Approximate values: calculated results with some random noise added.

For a vacant aluminum site in wurtzite AlN (P6₃mc, No. 186) (remark: v_Al can rearrange into a lower defect), the E(−/2−) - E_VBM at the approximate HSE06 level of theory is about 2.2 eV.
For the binding energy Eb (positive = bound) for Ti_Si[0] + Va_C[+] -> (Ti_Si–Va_C)[+] for substitutional titanium on the silicon site adjacent to a vacant carbon site in 4H-SiC (P6₃mc, No. 186), the approximate r2SCAN value is about 0.88 eV.
For substitutional tin on the indium site adjacent to a vacant indium site in CuAu-type InGaAs₂ (ordered alloy phase) (remark: Sn_In–v_In can rearrange into a lower defect), approximate HSE06 gives the E(−/2−) - E_VBM as 0.67 eV.
Turning to La on Hf's site next to Si on Hf's site in HfSiO4 (I41/amd), the approximate r2SCAN binding energy Eb (positive = bound) for La_Hf[−] + Si_Hf[+] -> (La_Hf–Si_Hf)[0] amounts to about 0.3 eV.
Entry for an arsenic-vacancy complex in diamond-cubic Ge (Fd3̄m, No. 227): approximate HSE06 binding energy Eb (positive = bound) for neutral defects = 1.72 eV.
For a system consisting of substitutional molybdenum on the indium site adjacent to substitutional silicon on the indium site in bixbyite In₂O₃ (Ia3̄, No. 206), the approximate PBE0 E(4+/3+) - E_VBM is about 1.99 eV.
The approximate r²SCAN with HSE06 band edges result for the p-type SBH of a strontium monogermanide contact to InAlP₂(001) (remark: this method failed its lab check) is about 1.01 eV.
At the approximate HSE06 level, the migration energy in the (0 0 1) plane for nitrogen-vacancy-assisted migration of nitrogen-site oxygen in BN (P6₃/mmc, No. 194, hexagonal, q = +2) (remark: The guest and the vacancy have formal charges of one sign, so they may repel, and be kept together only by the definition; At the highest saddle the closed shell isn't the lowest electronic state) is 6.54 eV.
The approximate HSE06 result for the partitioning energy (bulk Si₀.₇₅Ge₀.₂₅ minus bulk Si) of an interstitial lithium impurity at the film-substrate interface of Si₀.₇₅Ge₀.₂₅ on Si(001) (1.69×10¹⁴ cm⁻²) (remark: the alloy is an ordered stand-in) is -0.14 eV.
Based on approximate r2SCAN, the energy of vacancy formation for platinum-vacancy-assisted migration of platinum-site nickel in Pt (Fm3̄m, No. 225, fcc) is estimated at about 0.57 eV.
At the approximate r²SCAN (Ansatz, on VASP's structure, k points: 4, spin orbit: False) level, the change in electron barrier height (ΔΦB,n) for the indium dopant replacing silicon at site 1 of plane 1, next to 3 Ti, 2 Ge and 1 Si atoms, at the interface between Si₀.₅Ge₀.₅ and amorphous Ti₀.₆₂(Si,Ge)0.38 (sample 3) is -0.02 eV.
